compound; space group; system; method; r2SCAN-BTE orientationally averaged lattice thermal conductivity at 300 K in the isotopically pure limit [W m-1 K-1]
Cs2HgSn; Cmcm; temperature: 300; ML-r2SCAN; 0.37